amorphous Ag85Sn15 was studied in ML-r2SCAN+rVV10 (remark: a learned potential made the glass), where its formation energy relative to the pure elements equals 0.0 eV/atom.
Within ML-r2SCAN+rVV10, the orthorhombic MgNb2O6(100)/HfO2(001) (Pbca) interface, coincidence cell 2 (remark: this method failed a lab check) is found to have an ideal work of separation (W_sep) of 1.4 J m⁻².
Within ML-r2SCAN+U, Mg3Mn2FeB3O12 (Cmc21, no. 36) is found to have a conduction-band effective mass of 7 m_0.
Within ML-r2SCAN+rVV10, C8H8Cl2I4 (P-1, no. 2) is found to have a predicted bandgap of 2.7 eV.